Machine-learning estimates, not calculations

We ran ML-estimated r2SCAN+rVV10 on the YSi<sub>2</sub> (10-11) (P6/mmm)/ZnSnO<sub>3</sub> (11-20) (R3c) interface (remark: this method failed a lab check: work of separation) and found that its work of separation per unit area is 1.9 J/m².

When the Ca<sub>3</sub>SnO (100) (Pm-3m)/InI (010) (Cmcm) interface is calculated with ML-estimated r2SCAN+rVV10, the work of separation per unit area is 0.6 J/m².

We ran ML-estimated r2SCAN+rVV10 on the Hf<sub>3</sub>AlN (010) (Cmcm)/Mo (110) (Im-3m) interface and found that its work of separation per unit area is 4.9 J/m².

We ran ML-estimated r2SCAN+rVV10 on the NiSb (10-10) (P6<sub>3</sub>/mmc)/Ga (001) (Cmce) interface and found that its work of separation per unit area is 1.4 J/m².

When Fd-3m ScNi2(111) on R-3m Bi2Te3(0001) is calculated with ML-estimated r2SCAN+rVV10 (remark: this method failed a lab check: work of separation), the work of separation per unit area is 1.9 J/m².

We ran ML-estimated r2SCAN+rVV10 on the Yb (111) (Fm-3m)/Zr<sub>5</sub>Al<sub>3</sub>C (10-11) (P6<sub>3</sub>/mcm) interface and found that its work of separation per unit area is 2.1 J/m².

When the ThSiO<sub>4</sub> (100) (I4<sub>1</sub>/amd)/MoTe<sub>2</sub> (0001) (P6<sub>3</sub>/mmc) interface is calculated with ML-estimated r2SCAN+rVV10, the work of separation per unit area is 0.4 J/m².

We ran ML-estimated r2SCAN+rVV10 on the Co (100) (Fm-3m)/AlInN<sub>2</sub> (100) (Pmc2<sub>1</sub>) [wurtzite (11-20)] interface (remark: this method failed a lab check: work of separation) and found that its work of separation per unit area is 2.4 J/m².

When the Na (110) (Im-3m)/MoSe<sub>2</sub> (0001) (P6<sub>3</sub>/mmc) interface is calculated with ML-estimated r2SCAN+rVV10 (remark: this method failed a lab check: work of separation), the work of separation per unit area is 0.8 J/m².

We ran ML-estimated r2SCAN+rVV10 on I4/mcm CuAl2(110) on Fm-3m ZrN(100) and found that its work of separation per unit area is 1.9 J/m².

When the Mo<sub>3</sub>Si (100) (Pm-3n)/PtAl (111) (P2<sub>1</sub>3) interface is calculated with ML-estimated r2SCAN+rVV10, the work of separation per unit area is 4.2 J/m².

We ran ML-estimated r2SCAN+rVV10 on Fm-3m Au(100) on Pm-3m BaMoO3(111) and found that its work of separation per unit area is 2.8 J/m².

We ran ML-estimated r2SCAN+rVV10 on R32 Ni3S2(01-12) on Pm-3m BaSnO3(100) (remark: this method failed a lab check: work of separation) and found that its work of separation per unit area is 2.1 J/m².

We ran ML-estimated r2SCAN+rVV10 on the LaPt<sub>2</sub> (100) (Fd-3m)/Al (100) (Fm-3m) interface and found that its work of separation per unit area is 3.2 J/m².

When Pm-3m PrCd(100) on Fd-3m Ge(100) is calculated with ML-estimated r2SCAN+rVV10 (remark: this method failed a lab check: work of separation), the work of separation per unit area is 2.9 J/m².

We ran ML-estimated r2SCAN+rVV10 on the PrMg (110) (Pm-3m)/Co<sub>2</sub>FeAl (110) (Fm-3m) interface and found that its work of separation per unit area is 3 J/m².